Output of a DFT surrogate (not first-principles results).

* spinel LiNi2O4(3 3 1): ML-RPBE adsorption energy of Cl by RPBE -0.16 eV